Calculated results with some random noise added

approximate HSE06 gives a fluorine atom at an interstitial site beside a Si_In substitution in bixbyite In2O3 (remark: the host may rearrange around Si_In–F_i(+1); Si_In–F_i(0) is lower with its parts further apart; Si_In–F_i can rearrange into a lower defect) a ε(+1/0) above the valence band maximum of 1.35 eV.

approximate HSE06 gives a single Mg atom replacing Ga with the F_O substitutional defect as its nearest neighbour in beta-Ga2O3 a ε(+1/0) − E_V of 0.85 eV.

approximate HSE06 predicts that the C_B-O_N complex in h-BN has a pair binding energy (C_B(+1) + O_N(+1) → C_B–O_N(+2)) of -2.45 eV.

approximate HSE06 gives a complex of the N_O substitutional defect and Al on the Ge sublattice at nearest-neighbour separation in rutile GeO2 a transition level above valence band (-1/-2) of 3.65 eV.

approximate r2SCAN gives chromium migration by the interstitial mechanism in CaF2 [Fm-3m] (fluorite-type, charge +1, unpaired electrons: 5) (remark: r2SCAN's barrier changed by -0.31 eV from the smaller supercell to the larger, so it may not be converged in the cell's size) a diffusion barrier (in all three dimensions) of 1.3 eV.

approximate HSE06 gives the B_Si-C_Si pair in 4H-SiC a binding energy (positive if they attract) (B_Si(0) + C_Si(0) + h⁺ → B_Si–C_Si(+1)) of 1 eV.

approximate HSE06 predicts that N substituting for P as a nearest neighbour of substitutional Be on the In site in zinc-blende InP [F-43m] has a +2/-1 level relative to the VBM of 0.18 eV.

approximate HSE06 predicts that P in interstitial configuration [-1] in ZnSe [F-43m] (zinc-blende) has a rate-limiting migration barrier (in all three dimensions) of 0.56 eV.

approximate HSE06 gives Al replacing a C atom paired with N replacing a C atom in diamond a binding energy (positive if they attract) (Al_C(-1) + N_C(-1) → Al_C–N_C(-2)) of 1.55 eV.

approximate HSE06 predicts that the N_O-Ti_Hf complex in hafnon, HfSiO4 has an energy lowering upon pairing, N_O(+1) + Ti_Hf(0) → N_O–Ti_Hf(+1) of 0.53 eV.

approximate HSE06 predicts that a nearest-neighbor pair of Sr in place of one Zr atom and C replacing an O atom in monoclinic ZrO2 has a -2/-4 level relative to the VBM of 4.53 eV.

approximate HSE06 gives one O atom in an interstitial position in the first coordination shell of a single O interstitial in hexagonal La2O3 a complex binding energy, O_i(0) + O_i(0) → O_i–O_i(0) of -0.65 eV.

approximate HSE06 gives a complex of a F interstitial and interstitial H in α-quartz SiO2 [P3221] (remark: F_i can rearrange into a lower defect) a neutral binding energy of 5.75 eV.

approximate HSE06 predicts that the nearest-neighbour pair of Sc occupying one Ga site and substitutional Fe on the Ga site in α-GaN has a binding energy (Fermi level at mid-gap) of 0.22 eV.

approximate HSE06 predicts that N on O's site next to N on O's site in InGaZnO4 [P2/m] (an ordered alloy) (remark: N_O–N_O(+3) may not be converged) has a charge transition level (+3/+2) below the conduction band minimum of 1.16 eV.

approximate HSE06 gives C on O's site next to Y on Hf's site in Hf0.5Zr0.5O2 in hafnia's polar orthorhombic form, with Hf and Zr in alternate (001) planes (remark: the host may rearrange around C_O–Y_Hf(+3)) a ε(+3/+1) above the valence band maximum of 2.79 eV.